Estimates for ideal, clean interfaces

| Formula | Theory | Remark | Work of separation [J/m²] |
|---|---|---|---|
| Ibam V6Si5(110) on P-3m1 SrMg2Bi2(10-11) | ML-estimated r²SCAN+rVV10 | this method failed a lab check: work of separation | 1.46 |
| film of BeO(101̄0) on TlBiTe₂(0001) | ML-estimated r²SCAN+rVV10 | - | 0.32 |
| Pm-3m HoHg(110) on Pm-3m YPt3(110) | ML-estimated r²SCAN+rVV10 | - | 3.87 |
| film of hexagonal Co(0001) on LuRh₂(111) | ML-estimated r²SCAN+rVV10 | - | 3.65 |
| film of V₃Si(100) on RuSi(100) | ML-estimated r²SCAN+rVV10 | this method failed a lab check: work of separation | 5.13 |
| CoAl(110)/HfC(001) (rock salt type) stack | ML-estimated r²SCAN+rVV10 | this method has passed no lab check, and failed one on pairs that react | 2.67 |
| film of PdCoO₂(0001) on SiS₂(010) | ML-estimated r²SCAN+rVV10 | this method failed a lab check: work of separation | 1.98 |
| film of PrMg(100) on Zn₂V₂O₇(110) | ML-estimated r²SCAN+rVV10 | this method failed a lab check: work of separation | 3.3 |
| film of Ru₂Si(001) on TiGa₃(001) | ML-estimated r²SCAN+rVV10 | - | 3.84 |
| film of Cu₃Au(111) on CuSe₂(010) | ML-estimated r²SCAN+rVV10 | - | 1.22 |
| film of Mo₃Te₄(101̄1) on TaSe₃(001) | ML-estimated r²SCAN+rVV10 | - | 0.36 |
| film of Cu(110) on Ag₂BaSnSe₄(001) | ML-estimated r²SCAN+rVV10 | this method failed a lab check: work of separation | 1.56 |
| film of TmNiSb(110) on Sm₂O₂Te(103) | ML-estimated r²SCAN+rVV10 | - | 1.4 |
| film of NbPd₃(001) on PtCoO₂(0001) | ML-estimated r²SCAN+rVV10 | - | 6.53 |
| I41/amd GdVO4(100) on Fm-3m Rb2SnCl6(111) | ML-estimated r²SCAN+rVV10 | - | 0.49 |
| film of LaCd(110) on V₃Si(110) | ML-estimated r²SCAN+rVV10 | - | 2.77 |